Surrogate-model predictions (not first-principles results)

ML-r2SCAN run on Ni4Sb3Te2(10-11) surface (space group #166) finished: surface formation energy = 0.53 J m-2
ML-r2SCAN run on film of ErPt3 on 4H-SiC (000-1) finished: interfacial energy per unit area (γ_int) = 1.00 J m-2
ML-r2SCAN with hybrid band edges run on Sm0.9Hf0.1O1.55 on top of 4H-SiC (remark: a learned potential made the glass; this method failed a lab check; 4f levels left out) finished: conduction-edge offset (insulator relative to the semiconductor) = -0.22 eV
ML-r2SCAN run on TaNi3 on CdS(10-10) finished: interfacial energy per unit area (γ_int) = 1.03 J m-2
ML-r2SCAN run on a-Hf38.6O30.1N31.3 (remark: a learned potential made the glass) finished: low-frequency dielectric constant = 25.3
ML-HSE06 run on KAsO3NH3(001) surface (space group #14), from the bulk band edges finished: E_vac − E_VBM = 7.09 eV
ML-r2SCAN+rVV10 run on CaAl(HGeO4)(GeO4)·2H2O(001) surface (space group #4) finished: E_vac − E_VBM = 7.20 eV
ML-r2SCAN run on Hf3IrCu2 (space group #65) finished: modulus of elasticity in shear = 48.7 GPa
ML-r2SCAN with HSE06's shift run on amorphous silver-germanium-arsenic-selenium (45 at.% Ag, 17 at.% Ge, 13 at.% As and 25 at.% Se) (remark: a learned potential made the glass; this method failed a lab check) finished: predicted optical band gap (Tauc) = 0.79 eV
ML-HSE06 run on CsInO2 (space group #61), O vacancy defect (VO) (remark: further charges may be stable) finished: (0/−1) charge transition level above the VBM = 3.73 eV
ML-HSE06 run on Na2CaCdF6 (space group P21/c) finished: ε∞ = 2.01
ML-r2SCAN+rVV10 run on titanium nitride (001)/rock salt-structured potassium bromide (110) (remark: this method failed a lab check) finished: separation work = 0.36 J m-2
ML-r2SCAN run on amorphous Ni61B28Nb7P4 (remark: a learned potential made the glass; the modulus is about 15% above a fully relaxed glass's) finished: Young modulus = 161 GPa
ML-r2SCAN run on alumina covered by crystalline AgTi, interfacial oxygen 4.5 nm⁻² (remark: a learned potential made the glass) finished: work per unit area to separate the interface without relaxation = 2.61 J m-2
ML-r2SCAN run on alumina covered by Pt3Cr (remark: a learned potential made the glass; this method failed a lab check) finished: WF_eff = 5.07 eV
ML-r2SCAN+rVV10 run on Sn2Se2O (space group Cmc21) finished: predicted Eg = 0.00 eV
an ML model of the study of adsorption in HSE06+D4 (starting from r2SCAN's structures) run on CuSc7S5 (space group Cmcm), (010) surface finished: H adsorption energy (HSE06+D4) = -1.03 eV
ML-r2SCAN+rVV10 run on RbCaBr3 (space group Pnma), (001) surface finished: surface formation energy = 0.32 J m-2
ML-r2SCAN run on amorphous Si67Al16B17 oxynitride with 48% N (remark: a learned potential made the glass) finished: low-frequency dielectric constant = 6.31
ML-r2SCAN run on HgGa2Se4 (space group P-42m), at 300 K finished: κ_lat without phonon-isotope scattering = 2.12 W/m·K
ML-r2SCAN run on film of rhodium silicide on β-Ga2O3 (001) finished: interfacial energy per unit area (γ_int) = 1.32 J m-2
ML-r2SCAN run on Mg7Zr5U7SnSb16 (space group #99) finished: bulk modulus B0 = 69 GPa
ML-r2SCAN+rVV10 run on Ba7ErBr14Cl3 (space group #225) (remark: without LO-TO splitting) finished: highest phonon wavenumber at q = 0 (without LO–TO splitting) = 200 cm-1
ML-r2SCAN run on NaMoO2(SbO4) (space group #14) finished: static dielectric constant = 12.9